Estimates, from a fitted model

# ML-estimated Debye characteristic temperature [K]; ML-estimated hardness [HV]
NbV$_{0.06}$P$_{0.94}$O$_{5}$ | 481 800
Re$_{2}$GdSiC | 319 900
Sr2GeO4 (Pnma) | 396 490
SnFeTiO$_{6}$ | 589 1000
monoclinic CoSbRh$_{2}$O$_{8}$ (C2/c, no. 15) | 488 1400
tetragonal Sc$_{2}$ZnO$_{4}$ (I$\bar{4}$, no. 82) | 601 1000
Cu2CdGe0.31Sn0.69Se4 | 225 220
YGe2Ir | 263 470